Surrogate-model predictions for materials that may not exist (not first-principles results)

ML-r2SCAN+rVV10 run on TaV2Se2S4 (P3m1) finished: resistivity times mean free path along best axis = 59.4 ×10⁻¹⁶ Ω m²